Learned estimates of DFT results for possibly hypothetical materials (not calculations)

compound	space group	theory	mean linear thermal expansion at 300 K [ppm/K]
K2SnCl4·H2O	Pnma	ML-DFT (r2SCAN)	32.6